AlTi2O5 [Cmcm, No. 63] was studied in ML-HSE06, where its ε∞ equals 5.67.

Within ML-r²SCAN+rVV10, S7H3NaN2O6 [C2/c, No. 15] is found to have a formation energy of -0.68 eV/atom.

Cu vacancy in CuInSeS [Pmm2] (in the growth that favours it most) was studied in ML-r²SCAN with HSE06 band edges (remark: further charges may be stable), where its E_form (EF at midgap) equals 0.31 eV.

Within an ML model of a dielectric-dependent hybrid with spin–orbit coupling, Ba0.5Pb0.5ZrO3/AgNbO3, (001) orientation, at the in-plane lattice constant of NdGaO3 (remark: this method failed a lab check) is found to have a hole barrier from the first layer into the second layer of -0.08 eV.